Surrogate-model predictions

Q: What does ML-estimated hybrid DFT (HSE06) give for a complex of an iron interstitial and an aluminum-on-hafnium substitution in polar orthorhombic HfO2 [Pca21, No. 29] (remark: shallow levels aren't counted)?
A: The (0/-) acceptor level above the valence band is 4.06 eV.